Within ML-r2SCAN+U, InMnYO5 in P4/nmm, No. 129 is found to have a G-modulus of 74 GPa.
amorphous tantalum bismuth silicon oxide (Ta0.39Bi0.31Si0.3O2.04) was studied in ML-r2SCAN+rVV10 (remark: a learned potential made the glass), where its Young's modulus equals 67 GPa.
Within ML-r²SCAN, OsHfBa2O6 in Fm-3m, No. 225 is found to have a bulk modulus of 186 GPa.
Within ML-HSE, the point defect F_{S} in ordered MgSe0.8S0.2 in Immm, No. 71 (remark: further charges may be stable) is found to have a donor level (+1/0) above E_v of 2.76 eV.
Within ML-PBEsol+SOC, CuZrSi2 in P4/nmm, No. 129 is found to have a room-temperature resistivity of 23.0 μΩ·cm.
AlMgZr in P-62m, No. 189 was studied in ML-r2SCAN+rVV10, where its formation energy from the elements equals -0.26 eV atom⁻¹.
Within ML-r2SCAN+U, CoTi6O13 in P-1 is found to have a conduction-band effective mass of 4.3 m_e.
Within ML-r2SCAN+rVV10, Nb3VS8 in R-3m is found to have a G-modulus of 23.8 GPa.
The (10-11) surface of ordered In0.8Ga0.2As in R3m, No. 160 was studied in ML-r²SCAN, where its E_surf equals 0.70 J/m².
amorphous aluminum tungsten hafnium zirconium oxide (Al0.51W0.35Hf0.08Zr0.06O2.095) was studied in ML-r2SCAN+rVV10 (remark: a learned potential made the glass), where its Young's modulus equals 80 GPa.
Within ML-r²SCAN, a-SiO2 with an In3Ni overlayer (remark: a learned potential made the glass) is found to have a work of adhesion W_ad for rigid separation of 0.04 J/m².
N on Te's site in RuTe2 in Pnnm was studied in ML-DD-RSH-CAM (remark: further charges may be stable), where its acceptor level (0/-1) above E_v equals 0.52 eV.